Values estimated by a neural network for materials that may not exist.

Q: What does ML-r²SCAN give for crystalline Hf3YN4 on amorphous HfSiO4 with 4.5 O/nm² between them (remark: a learned potential made the glass; this method failed a lab check)?
A: The metal gate effective work function is 4.14 eV.

Q: What does ML-r2SCANh give for BaTi2S5 (space group Pnma) (remark: without LO-TO splitting)?
A: The top zone-centre optical mode is 468 cm^-1.

Task: estimate the ML-r²SCAN result for rhombohedral V$_{6}$B$_{3}$N (space group R3).
Answer: bulk modulus 273 GPa

Task: estimate the ML-r²SCAN result for BaAuInSn2 (space group I4mm).
Answer: bulk modulus 54 GPa